Predictions of a model fitted to DFT for known or invented materials (not simulated directly):

Formula & Space group & Method & Remark & top zone-centre optical mode [cm^-1] \\
\hline
Ca4PoSe3 & R-3m & ML-r2SCAN+rVV10 & without LO-TO splitting & 248 \\
GaP$_{7}$Ti$_{3}$ & P2$_{1}$/m & ML-r2SCAN meta-GGA & without LO-TO splitting & 463 \\
MgO$_{14}$RhS$_{4}$V & P1 & ML-r2SCAN+U & without LO-TO splitting & 1261 \\
K2Ga6Sn7Sb4 & F-43m & ML-r2SCAN+rVV10 & without LO-TO splitting & 229 \\
AcBa$_{2}$O$_{13}$Ta$_{2}$WY & P$\bar{1}$ & ML-r2SCAN meta-GGA & without LO-TO splitting & 865 \\
MoSe$_{8}$W$_{3}$ & P$\bar{6}$m2 & ML-r2SCAN+rVV10 & without LO-TO splitting & 347 \\
Gd2Sn2O7 & Fd-3m & ML-r2SCAN meta-GGA & without LO-TO splitting & 731 \\
F$_{6}$HfSr & P2$_{1}$/c & ML-r2SCAN meta-GGA & without LO-TO splitting & 603 \\
Ge$_{3}$Li$_{10}$Sn$_{2}$Te$_{15}$ & P6$_{3}$/mcm & ML-r2SCAN+rVV10 & without LO-TO splitting & 342 \\
Ag$_{2}$In$_{2}$PbS$_{5}$ & P1 & ML-r2SCAN meta-GGA & without LO-TO splitting & 325 \\
Cr$_{2}$KSe$_{4}$V & Cmmm & ML-r2SCAN+rVV10 & without LO-TO splitting & 283 \\
CrSi23O48 & P1 & ML-r2SCAN meta-GGA & without LO-TO splitting & 1284 \\
Cs3Cu8Ag3O16 & Fmm2 & ML-r2SCAN meta-GGA & without LO-TO splitting & 707 \\
AgF$_{12}$Mg$_{2}$NaY$_{2}$ & P2$_{1}$ & ML-r2SCAN meta-GGA & without LO-TO splitting & 533 \\
Hf3TiPoTe & P4/m & ML-r2SCAN meta-GGA & without LO-TO splitting & 241 \\
CaGe$_{2}$O$_{7}$Ti & C2 & ML-r2SCAN meta-GGA & without LO-TO splitting & 891 \\